amorphous As76Y24 oxide by ML-r²SCAN (remark: a learned potential made the glass) -> predicted energy gap including band tails 3.52 eV
amorphous Si50Al50 oxynitride with 10% N by ML-HSE06 (remark: a learned potential made the glass) -> predicted energy gap including band tails 4.86 eV
amorphous Ge28Si32Te30S10 by ML-r2SCAN+D3 (remark: a learned potential made the glass) -> predicted energy gap excluding band tails 1.24 eV
a-(SiO2)0.876(Al2O3)0.101(Y2O3)0.022 by ML-r²SCAN (remark: a learned potential made the glass) -> predicted energy gap including band tails 4.88 eV
a-Ge46Si14Sb3Te28S9 (at.%) by ML-HSE06 (remark: a learned potential made the glass) -> predicted energy gap excluding band tails 1.45 eV
a-(SiO2)0.876(Y2O3)0.124 by ML-r²SCAN (remark: a learned potential made the glass) -> predicted energy gap including band tails 4.79 eV
a-(SiO2)0.605(Y2O3)0.235(MgO)0.16 by ML-HSE06 (remark: a learned potential made the glass) -> predicted energy gap including band tails 5.65 eV
a-Si0.52Sr0.48O1.222N0.199 by ML-HSE06 (remark: a learned potential made the glass) -> predicted energy gap including band tails 4.32 eV
a-Si0.58Ti0.23Y0.19O1.033N0.581 by ML-HSE06 (remark: a learned potential made the glass) -> predicted energy gap including band tails 3.27 eV
a-(La2O3)0.333(SiO2)0.347(MgO)0.32 by ML-HSE06 (remark: a learned potential made the glass) -> predicted energy gap including band tails 5.30 eV
a-Sb32Se51S17 (at.%) by ML-HSE06 (remark: a learned potential made the glass) -> predicted energy gap excluding band tails 1.70 eV
amorphous Si71Sb29 oxynitride with 35% N by ML-r²SCAN (remark: a learned potential made the glass) -> predicted energy gap including band tails 2.42 eV